crystalline W3Lu on amorphous HfO2 with 2 O/nm² between them by ML-r²SCAN (remark: a learned potential made the glass) => work of separation with slabs frozen at the interface geometry 3.78 J m⁻²
amorphous Al2O3 covered by crystalline Ru3NbN4, with 7 O/nm² at the interface by ML-r²SCAN (remark: a learned potential made the glass) => work of separation with slabs frozen at the interface geometry 2.72 J m⁻²
amorphous Al2O3 covered by crystalline Mo3Zr by ML-r²SCAN (remark: a learned potential made the glass) => work of separation with slabs frozen at the interface geometry 2.98 J m⁻²
amorphous HfO2 covered by Re3Ru by ML-r²SCAN (remark: a learned potential made the glass) => work of separation with slabs frozen at the interface geometry 2.41 J m⁻²
CoIr on amorphous ZrO2 by ML-r²SCAN (remark: a learned potential made the glass) => work of separation with slabs frozen at the interface geometry 2.13 J m⁻²
amorphous SiO2 covered by CoRe by ML-r²SCAN (remark: a learned potential made the glass) => work of separation with slabs frozen at the interface geometry 1.08 J m⁻²
amorphous ZrO2 covered by crystalline CuIr by ML-r²SCAN (remark: a learned potential made the glass) => work of separation with slabs frozen at the interface geometry 1.37 J m⁻²
amorphous ZrO2 covered by crystalline Ag3W by ML-r²SCAN (remark: a learned potential made the glass) => work of separation with slabs frozen at the interface geometry 1.27 J m⁻²
amorphous HfO2 covered by AlSc by ML-r²SCAN (remark: a learned potential made the glass) => work of separation with slabs frozen at the interface geometry 3.25 J m⁻²
largely disordered MoSr on amorphous ZrO2 by ML-r²SCAN (remark: a learned potential made the glass) => work of separation with slabs frozen at the interface geometry 3.49 J m⁻²
amorphous ZrO2 covered by Ni3Nb, with 2 O/nm² at the interface by ML-r²SCAN (remark: a learned potential made the glass) => work of separation with slabs frozen at the interface geometry 3.16 J m⁻²
amorphous ZrO2 covered by Ru3Fe, with 4.5 O/nm² at the interface by ML-r²SCAN (remark: a learned potential made the glass) => work of separation with slabs frozen at the interface geometry 2.29 J m⁻²
amorphous HfO2 covered by largely disordered Sc3W by ML-r²SCAN (remark: a learned potential made the glass) => work of separation with slabs frozen at the interface geometry 4.45 J m⁻²
largely disordered Pd3Ir on amorphous Al2O3 with 4.5 O/nm² between them by ML-r²SCAN (remark: a learned potential made the glass) => work of separation with slabs frozen at the interface geometry 1.72 J m⁻²
amorphous HfO2 covered by Mn3Zr by ML-r²SCAN (remark: a learned potential made the glass) => work of separation with slabs frozen at the interface geometry 3.32 J m⁻²
W3Ca on amorphous SiO2 by ML-r²SCAN (remark: a learned potential made the glass) => work of separation with slabs frozen at the interface geometry 2.26 J m⁻²
amorphous HfO2 covered by crystalline Mo3Ta by ML-r²SCAN (remark: a learned potential made the glass) => work of separation with slabs frozen at the interface geometry 2.77 J m⁻²
amorphous HfO2 covered by crystalline Co by ML-r²SCAN (remark: a learned potential made the glass) => work of separation with slabs frozen at the interface geometry 1.74 J m⁻²
Os3Ir on amorphous SiO2 by ML-r²SCAN (remark: a learned potential made the glass) => work of separation with slabs frozen at the interface geometry 0.79 J m⁻²
amorphous Al2O3 covered by Nb3Be by ML-r²SCAN (remark: a learned potential made the glass) => work of separation with slabs frozen at the interface geometry 2.78 J m⁻²
amorphous SiO2 covered by MgY by ML-r²SCAN (remark: a learned potential made the glass) => work of separation with slabs frozen at the interface geometry 2.37 J m⁻²
MoNb on amorphous SiO2 by ML-r²SCAN (remark: a learned potential made the glass) => work of separation with slabs frozen at the interface geometry 2.02 J m⁻²
amorphous ZrO2 covered by largely disordered RuY by ML-r²SCAN (remark: a learned potential made the glass) => work of separation with slabs frozen at the interface geometry 4.61 J m⁻²
amorphous Al2O3 covered by La3Cd by ML-r²SCAN (remark: a learned potential made the glass) => work of separation with slabs frozen at the interface geometry 2.92 J m⁻²
amorphous HfO2 covered by Ta3Ni, with 2 O/nm² at the interface by ML-r²SCAN (remark: a learned potential made the glass) => work of separation with slabs frozen at the interface geometry 3.40 J m⁻²
amorphous HfO2 covered by LaPd, with 2 O/nm² at the interface by ML-r²SCAN (remark: a learned potential made the glass) => work of separation with slabs frozen at the interface geometry 3.22 J m⁻²
amorphous Al2O3 covered by Nb3Mo by ML-r²SCAN (remark: a learned potential made the glass) => work of separation with slabs frozen at the interface geometry 2.71 J m⁻²
amorphous ZrO2 covered by crystalline In3Tl by ML-r²SCAN (remark: a learned potential made the glass) => work of separation with slabs frozen at the interface geometry 0.36 J m⁻²
amorphous HfO2 covered by crystalline NiHfN2 by ML-r²SCAN (remark: a learned potential made the glass) => work of separation with slabs frozen at the interface geometry 2.34 J m⁻²
amorphous HfO2 covered by TcSi, with 2 O/nm² at the interface by ML-r²SCAN (remark: a learned potential made the glass) => work of separation with slabs frozen at the interface geometry 2.33 J m⁻²
amorphous ZrO2 covered by crystalline Ti3HfN4, with 7 O/nm² at the interface by ML-r²SCAN (remark: a learned potential made the glass) => work of separation with slabs frozen at the interface geometry 4.94 J m⁻²
amorphous Al2O3 covered by BaMn, with 7 O/nm² at the interface by ML-r²SCAN (remark: a learned potential made the glass) => work of separation with slabs frozen at the interface geometry 2.10 J m⁻²